Predictions of a model fitted to DFT for real and hypothetical materials (not first-principles results).

compound & space group & system & method & remark & E(0/+1) - E$_{VBM}$ [eV] \\
\hline
magnesium tungsten molybdenum sulfide (Mg$_2$WMo$_5$S$_8$) & P1, #1 & manganese replacing molybdenum (Mn$_\text{Mo}$) & ML-HSE & further charges may be stable & 0.2 \\